Calculated results with some random noise added

Formula & Space group & Case & Theory & Result \\
\hline
HZO (HfZrO4) & #7 & (Al_Zr + H_i) complex, atomically ordered alloy & approximate HSE06 & binding energy (positive if they attract) (Al_Zr(-1) + H_i(-1) → Al_Zr–H_i(-2)) -0.13 eV \\
wurtzite GaN & P63mc & vacancy of Ga next to interstitial H & approximate HSE06 & binding energy (positive if they attract) (Fermi level at the conduction band's bottom) 3.58 eV \\